Compound; Space group; System; Functional; Remark; Result
TaB₂/InAs(110) interface; -; -; ML-r²SCAN; -; interface energy 1.37 J m⁻²
PbGe₀.₇₅Hf₀.₂₅O₃/SrGeO₃ interface (substrate: PbSnO₃(001)); -; -; an ML model of a dielectric-dependent hybrid + SOC; this method failed a lab check; conduction band discontinuity ΔE_c (positive if higher in the second layer) -1.60 eV
amorphous silicon barium zirconium oxynitride (Ba/(Si+Ba+Zr) = 0.11, Zr/(Si+Ba+Zr) = 0.06, N/(N+O) = 0.16); -; -; ML-r2SCAN+rVV10; a learned potential made the glass; formation energy per atom -2.72 eV per atom
chromium gallium germanide CrGa₄Ge; I4/m; (110) surface; ML-r²SCAN; -; surface energy γ 0.70 J m⁻²
a-Ge₀.₄₇O₀.₅₃ (1.848 g/cm3); -; -; ML-r2SCAN+rVV10; a learned potential made the glass; formation energy per atom -1.09 eV per atom
amorphous Hf50Ta28Al22 oxide; -; -; ML-r2SCAN+rVV10; a learned potential made the glass; density ρ 7.95 g cm⁻³
amorphous indium tin oxynitride (Sn/(In+Sn) = 0.1, N/(N+O) = 0.35); -; -; ML-r2SCAN+rVV10; a learned potential made the glass; formation energy per atom -1.16 eV per atom
YB₁₂/InGaP₂(110) interface; -; -; ML-r2SCAN with HSE06 band edges; this method failed a lab check; Schottky barrier height for electrons 0.58 eV